Within ML-r²SCAN+rVV10, Pt3Sn(111) on ZrO2(−111) (baddeleyite structure) (remark: this method failed a lab check) is found to have a W_sep of 1.04 J/m².

Within ML-r²SCAN+rVV10, K(110) on GeO2(100) (rutile structure) (remark: this method failed a lab check) is found to have a W_sep of 1.10 J/m².

Within ML-r²SCAN+rVV10, Cu3Au(111) on MgB-ended MgB2(10−14) (aluminium diboride structure) (remark: this method failed a lab check) is found to have a W_sep of 2.47 J/m².

Mg(0001) on MgF2(110) (rutile structure) was studied in ML-r²SCAN+rVV10 (remark: this method failed a lab check), where its W_sep equals 0.55 J/m².

Within ML-r²SCAN+rVV10, the W (110)–ZrSi (111) interface (remark: this method failed a lab check) is found to have a W_sep of 4.22 J/m².

Within ML-r²SCAN+rVV10, the Os (0001)–Si-terminated Ti₃SiC₂ (0001) interface (remark: this method failed a lab check) is found to have a W_sep of 4.66 J/m².

Cu(111) on CaZrO3(001) (orthorhombic perovskite structure) was studied in ML-r²SCAN+rVV10 (remark: this method failed a lab check), where its W_sep equals 1.10 J/m².

Within ML-r²SCAN+rVV10, Ag(001) on TiN(110) (rock salt structure) (remark: this method failed a lab check) is found to have a W_sep of 1.98 J/m².

the CuPd (110)–B-terminated VB₂ (0001) interface was studied in ML-r²SCAN+rVV10 (remark: this method failed a lab check), where its W_sep equals 3.76 J/m².

Ru(0001) on PtSi(210) (MnP structure) was studied in ML-r²SCAN+rVV10 (remark: this method failed a lab check), where its W_sep equals 3.62 J/m².

the TiN (001)–polar orthorhombic hafnia-structured ZrO₂ (210) interface was studied in ML-r²SCAN+rVV10 (remark: this method failed a lab check), where its W_sep equals 1.21 J/m².

the Tl (0001)–MoB (110) interface was studied in ML-r²SCAN+rVV10 (remark: this method failed a lab check), where its W_sep equals 1.54 J/m².

Within ML-r²SCAN+rVV10, the Zn (0001)–Nb-terminated Nb₂AlC (0001) interface (remark: this method failed a lab check) is found to have a W_sep of 3.51 J/m².

Within ML-r²SCAN+rVV10, the NiAl (110)–BaO-terminated BaTiO₃ (001) interface (remark: this method failed a lab check) is found to have a W_sep of 0.82 J/m².

Within ML-r²SCAN+rVV10, the In (101)–C54-structured TiSi₂ (111) interface (remark: this method failed a lab check) is found to have a W_sep of 1.25 J/m².

Within ML-r²SCAN+rVV10, the CuAu (101)–Y₂Si₂O₇ (110) interface (remark: this method failed a lab check) is found to have a W_sep of 0.83 J/m².

the Mg (0001)–TiC (110) interface was studied in ML-r²SCAN+rVV10 (remark: this method failed a lab check), where its W_sep equals 2.99 J/m².

Within ML-r²SCAN+rVV10, the Bi (0001)–N-terminated MoN (112̄0) interface (remark: this method failed a lab check) is found to have a W_sep of 0.42 J/m².

Within ML-r²SCAN+rVV10, the W (110)–Mg-terminated KMgF₃ (001) interface (remark: this method failed a lab check) is found to have a W_sep of 0.59 J/m².

CuAu(101) on Mo2C(111) (ζ-Fe2N structure) was studied in ML-r²SCAN+rVV10 (remark: this method failed a lab check), where its W_sep equals 2.90 J/m².

the Tl (0001)–LiCl (110) interface was studied in ML-r²SCAN+rVV10 (remark: this method failed a lab check), where its W_sep equals 0.28 J/m².

Within ML-r²SCAN+rVV10, the Ag (001)–VSi-terminated V₃Si (001) interface (remark: this method failed a lab check) is found to have a W_sep of 2.60 J/m².

the Cu (111)–α-cristobalite-structured SiO₂ (001) interface was studied in ML-r²SCAN+rVV10 (remark: this method failed a lab check), where its W_sep equals 1.62 J/m².

the Ir (111)–Ti-terminated Ti₂AlC (0001) interface was studied in ML-r²SCAN+rVV10 (remark: this method failed a lab check), where its W_sep equals 6.45 J/m².

the Ir (001)–N-terminated Ti₃AlN (001) interface was studied in ML-r²SCAN+rVV10 (remark: this method failed a lab check), where its W_sep equals 5.07 J/m².

Within ML-r²SCAN+rVV10, the Cr (110)–B-terminated Mo₂B (001) interface (remark: this method failed a lab check) is found to have a W_sep of 4.82 J/m².

Within ML-r²SCAN+rVV10, the Pt (111)–TiC (110) interface (remark: this method failed a lab check) is found to have a W_sep of 4.93 J/m².

Within ML-r²SCAN+rVV10, the Au (001)–CeO₂ (111) interface (remark: this method failed a lab check) is found to have a W_sep of 0.86 J/m².

Within ML-r²SCAN+rVV10, the Fe (110)–YOF (0001) interface (remark: this method failed a lab check) is found to have a W_sep of 0.56 J/m².

the Na (110)–Ta₃N₅ (011) interface was studied in ML-r²SCAN+rVV10 (remark: this method failed a lab check), where its W_sep equals 1.04 J/m².

the Ir (111)–Mo-terminated SrMoO₃ (001) interface was studied in ML-r²SCAN+rVV10 (remark: this method failed a lab check), where its W_sep equals 2.71 J/m².

W(110) on Ti2N(111) (anti-rutile structure) was studied in ML-r²SCAN+rVV10 (remark: this method failed a lab check), where its W_sep equals 4.01 J/m².